Estimates for ideal, clean interfaces

Formula & Functional & Remark & Result \\
\hline
I-4 Zr3Te(100) on P63/mmc Ti(10-11) & ML-predicted r2SCAN+rVV10 & - & separation work 3.4 J/m2 \\
P4/mmm FeNi(001) on P4/mmm TaRu(101) & ML-predicted r2SCAN+rVV10 & - & separation work 4.8 J/m2 \\
cubic LaNi2 (111) deposited on bcc Ra (110) & ML-predicted r2SCAN+rVV10 & - & separation work 1 J/m2 \\
hexagonal ZrNi3 (10-11) deposited on cubic RhSi (110) & ML-predicted r2SCAN+rVV10 & - & separation work 4.2 J/m2 \\
fcc Co (111) deposited on orthorhombic BaBr2 (001) & ML-predicted r2SCAN+rVV10 & this method failed a lab check: work of separation & separation work 0.7 J/m2 \\
monoclinic HfS3 (001) deposited on cubic NaBr (110) & ML-predicted r2SCAN+rVV10 & - & separation work 0.2 J/m2 \\
hexagonal Nb2GaC (0001) deposited on cubic RbI (100) & ML-predicted r2SCAN+rVV10 & this method failed a lab check: work of separation & separation work 0.6 J/m2 \\
trigonal B2O3 (01-11) deposited on cubic CsAu (110) & ML-predicted r2SCAN+rVV10 & - & separation work 0.4 J/m2 \\
I4122 CdAs2(110) on Cmc21 Si2N2O(100) & ML-predicted r2SCAN+rVV10 & - & separation work 1.6 J/m2 \\
monoclinic Te2O5 (001) deposited on rhombohedral RhF3 (01-12) & ML-predicted r2SCAN+rVV10 & - & separation work 2 J/m2 \\
F-43m TiNiSn(110) on P3221 SiO2(01-11) & ML-predicted r2SCAN+rVV10 & - & separation work 2 J/m2 \\
cubic BaSnO3 (110) deposited on orthorhombic Ca2SnO4 (010) & ML-predicted r2SCAN+rVV10 & - & separation work 1.9 J/m2 \\
P6/mmm MgB2(10-10) on R-3 CaMgC2O6(10-14) & ML-predicted r2SCAN+rVV10 & this method failed a lab check: work of separation & separation work 1.1 J/m2 \\
trigonal PtSe2 (0001) deposited on hexagonal Hf5Si3 (10-10) & ML-predicted r2SCAN+rVV10 & - & separation work 2.3 J/m2 \\
Fm-3m NbN(100) on Fm-3m La(100) & ML-predicted r2SCAN+rVV10 & - & separation work 2.1 J/m2 \\
cubic CoSi2 (110) deposited on tetragonal Ca4As2O (001) & ML-predicted r2SCAN+rVV10 & this method failed a lab check: work of separation & separation work 1.1 J/m2 \\
film of Sb (0001) on rock salt-type LiF (110) & ML-predicted r2SCAN+rVV10 & this method failed a lab check: a work of adhesion's change between two substrates & ideal work of separation (W_sep) 0.2 J/m2 \\
trigonal AlPO4 (0001) deposited on cubic Na2Se (111) & ML-predicted r2SCAN+rVV10 & - & separation work 1.4 J/m2 \\
hexagonal Pt2Ge (10-10) deposited on cubic ScPdSb (110) & ML-predicted r2SCAN+rVV10 & this method failed a lab check: work of separation & separation work 2.6 J/m2 \\
monoclinic As2Se3 (010) deposited on hexagonal Na3P (0001) & ML-predicted r2SCAN+rVV10 & - & separation work 0.5 J/m2 \\
orthorhombic Ti3B4 (001) deposited on hexagonal BaAgSb (10-12) & ML-predicted r2SCAN+rVV10 & this method failed a lab check: work of separation & separation work 1.6 J/m2 \\
hexagonal NbN (10-10) deposited on hexagonal InN (11-20) & ML-predicted r2SCAN+rVV10 & this method failed a lab check: work of separation & separation work 1.1 J/m2 \\
monoclinic TiO (001) deposited on orthorhombic FeAl6 (001) & ML-predicted r2SCAN+rVV10 & - & separation work 2.1 J/m2 \\
Al(001) on Ti-ended CaTiO3(010) (orthorhombic perovskite structure) & ML-predicted r2SCAN+rVV10 & this method failed a lab check: a work of adhesion's change between two substrates & ideal work of separation (W_sep) 1.3 J/m2 \\
P6/mmm TaB2(10-12) on Pm-3n Nb3Ge(110) & ML-predicted r2SCAN+rVV10 & - & separation work 4.6 J/m2 \\
P41212 TeO2(100) on Pnma BaCl2(001) & ML-predicted r2SCAN+rVV10 & - & separation work 0.7 J/m2 \\
I41/amd Mo2N(001) on P6/mmm NbAu2(11-20) & ML-predicted r2SCAN+rVV10 & - & separation work 3.5 J/m2 \\
fcc Rh (111) deposited on tetragonal CrO2 (110) & ML-predicted r2SCAN+rVV10 & - & separation work 2 J/m2 \\
tetragonal Ti5Se4 (110) deposited on orthorhombic Ag3AsS4 (110) & ML-predicted r2SCAN+rVV10 & this method failed a lab check: work of separation & separation work 1 J/m2 \\
L21 Co2FeAl (100) deposited on rhombohedral Bi (0001) & ML-predicted r2SCAN+rVV10 & - & separation work 1.8 J/m2 \\
P42/mnm IrO2(101) on P63/mmc Os(0001) & ML-predicted r2SCAN+rVV10 & - & separation work 3.4 J/m2 \\
cubic LaMg (110) deposited on tetragonal BaCu2O2 (001) & ML-predicted r2SCAN+rVV10 & this method failed a lab check: work of separation & separation work 2.1 J/m2 \\